AlRhGa2 (P21/c) was studied in ML-r2SCAN, where its resistivity times mean free path along best axis equals 25.4 ×10⁻¹⁶ Ω m².
Within ML-r2SCAN, MgNi₉Cr₂ (P4/mmm) is found to have a universal anisotropy index of 0.97.